What's the ML-estimated elastic constant C11 of Hg4OI6? It's 24 GPa.
What's the ML-estimated lattice constant c of tetragonal Ca3Sn15Co2 (P4/mbm, No. 127)? It's 6.12 Angstrom.